Surrogate-model predictions

With surrogate r2SCAN+rVV10, we obtain for cobalt(111) (Fm-3m) on a titanium diboride (10-11) (P6/mmm) substrate an ideal work of separation (W_sep) of 4.6 J/m2. With surrogate r2SCAN+rVV10, we obtain for indium(110) (I4/mmm) on a NiMnSb(110) (F-43m) substrate an ideal work of separation (W_sep) of 1.5 J/m2. Calculations on carbon(0001) (P6_3/mmc) on a Cu3Au(111) (Pm-3m) substrate with surrogate r2SCAN+rVV10 yield an ideal work of separation (W_sep) of 0.4 J/m2. Calculations on cobalt monoboride (001) (Pnma) on a tungsten diphosphide (021) (Cmc2_1) substrate with surrogate r2SCAN+rVV10 yield an ideal work of separation (W_sep) of 2.8 J/m2. Calculations on Nb5Se4(100) (I4/m) on a GeAsSe(001) (Pnna) substrate with surrogate r2SCAN+rVV10 (remark: this method failed a lab check: work of separation) yield an ideal work of separation (W_sep) of 0.2 J/m2. With surrogate r2SCAN+rVV10, we obtain for layered boron nitride-type boron nitride (0001) with a CuAu(101) overlayer (remark: this method failed its lab check) a separation work of 0.4 J/m2. Calculations on P63/mcm Zr5Ge3(10-10) on P2/c ScTaO4(010) with surrogate r2SCAN+rVV10 (remark: this method failed a lab check: work of separation) yield an ideal work of separation (W_sep) of 1.8 J/m2. Calculations on gadolinium scandate (100) (Pnma) on a Bi2Al4O9(010) (Pbam) substrate with surrogate r2SCAN+rVV10 yield an ideal work of separation (W_sep) of 0.8 J/m2. Calculations on lutetium monosulfide (100) (Fm-3m) on a rubidium fluoride (100) (Fm-3m) substrate with surrogate r2SCAN+rVV10 (remark: this method failed a lab check: work of separation) yield an ideal work of separation (W_sep) of 1 J/m2. Calculations on nickel arsenide (10-11) (P6_3/mmc) on a molybdenum phosphide (10-10) (P-6m2) substrate with surrogate r2SCAN+rVV10 yield an ideal work of separation (W_sep) of 2.3 J/m2. Calculations on Pm-3m YAg(100) on I4/mcm Hf2Si(101) with surrogate r2SCAN+rVV10 yield an ideal work of separation (W_sep) of 2.8 J/m2. Calculations on zirconium carbide (001) with a silver(001) overlayer with surrogate r2SCAN+rVV10 (remark: this method has passed no lab check, and failed one on pairs that react) yield a separation work of 1.5 J/m2.